Estimated by a model fitted to DFT

[surrogate r2SCAN+rVV10] V₃B₄(001) (Immm)/BeO(101̄0) (P6₃mc) (remark: this method failed a lab check: work of separation): ideal work of separation = 1.52 J/m²
[surrogate r2SCAN+rVV10] WSi₂(001) (I4/mmm)/Ti₃SiC₂(0001) (P6₃/mmc): ideal work of separation = 4.72 J/m²